These calculated values have been blurred a little, so none is exact

monoclinic HfO2 [P21/c], Nb on Hf's site next to interstitial O; approximate DFT-HSE06; binding energy for (Nb_Hf-O_i) (q = -1) from Nb_Hf (q = +1) + O_i (q = -2) (isolated defects minus complex): 0.25 eV